Note: every value here is a machine-learned estimate of the named method's result; none was calculated or measured. Some random noise has been added.

If estimated r2SCAN is used for a substitutional S atom sitting between the Gd5Si3 film and the Ge(111) surface (remark: an idealized interface), the resulting interface segregation energy (lowest-energy interface site minus semiconductor bulk site) is -5.53 eV.
This section concerns an extra Au atom between lattice sites at the buried interface of ZrW2-covered Si(110) (remark: an idealized interface), whose interface segregation energy in estimated r2SCAN is -3.5 eV.
The estimated r2SCAN number for the energy of segregation (dopant at the optimal interface site minus dopant in the semiconductor) of interstitial Co at the interface that Si(110) forms with Pd (remark: an idealized interface) is -1.7 eV.
The table lists the estimated r2SCAN bulk-to-interface transfer energy (dopant energy at the best interface site minus that in the semiconductor) for the Li_i defect at the junction of YGe and Si(111) (remark: an idealized interface) as -0.1 eV.
